These calculated values have been blurred a little, so none is exact

approximate HSE06 gives the first-neighbour pair formed by Al occupying one Si site and the B-on-Si substitution in alpha-quartz SiO2 (P3221) a binding energy (positive if they attract) (Al_Si(-1) + B_Si(0) → Al_Si–B_Si(-1)) of 0.55 eV.
approximate HSE06 predicts that a nearest-neighbor pair of a H_i interstitial and Pd at a Si site in silicon has a E_B (neutral) of 1.71 eV.
approximate HSE06 gives Ga occupying one Ge site as a nearest neighbour of As occupying one Ge site in rutile GeO2 a neutral binding energy of 4.54 eV.
approximate HSE06 gives the nearest-neighbour configuration of Sn on the Hf sublattice and one Al atom in place of a host Hf atom in monoclinic HfO2 (P21/c) (remark: the host may rearrange around Al_Hf–Sn_Hf(+1); the host may rearrange around Al_Hf(+1)) a binding energy (positive if they attract) (Al_Hf(+1) + Sn_Hf(0) → Al_Hf–Sn_Hf(+1)) of 0.03 eV.
approximate HSE06 gives a nearest-neighbor pair of magnesium in place of one boron atom and beryllium on the boron site in bulk hexagonal BN (remark: Be_B–Mg_B(+2) can rearrange into a lower defect) a binding energy (positive if they attract) (Fermi level at the valence band's top) of 1.13 eV.
approximate HSE06 predicts that the nearest-neighbour configuration of F on the O sublattice and Ca at a site normally held by Y in cubic Y2O3 has an energy gain upon Ca_Y(-1) + F_O(-1) → Ca_Y–F_O(-2) of -0.26 eV.
approximate HSE06 gives the nearest-neighbour pair of Si substituting for La and a single O vacancy in hexagonal La2O3 a fixed-charge binding energy (q = +2) of 0.12 eV.
approximate HSE06 predicts that a missing Al atom beside a Mg_Al substitution in theta-Al2O3 (remark: Mg_Al–v_Al can rearrange into a lower defect) has a binding energy (positive if they attract) (Mg_Al(-1) + v_Al(0) → Mg_Al–v_Al(-1)) of 0.47 eV.
approximate HSE06 gives the V_O-V_O complex in HfSiO4 (I41/amd) an energy gain upon v_O(-2) + v_O(-2) → v_O–v_O(-4) of -0.39 eV.
approximate HSE06 gives C on N's site next to Ti on Al's site in wurtzite AlN a neutral complex dissociation energy of 3.17 eV.
approximate HSE06 predicts that the nearest-neighbour configuration of the P-on-Si substitution and Y at a site normally held by Zr in zircon (ZrSiO4) has a binding energy at E_F = the valence band's top of 0.29 eV.
approximate HSE06 predicts that the V_Zr-H_i pair in Hf0.5Zr0.5O2 in hafnia's polar orthorhombic form, with Hf and Zr in alternate (001) planes (remark: the host may rearrange around v_Zr–H_i(0); the host may rearrange around v_Zr(-1); v_Zr can rearrange into a lower defect) has a binding energy (positive if they attract) (v_Zr(-1) + H_i(+1) → v_Zr–H_i(0)) of 1.67 eV.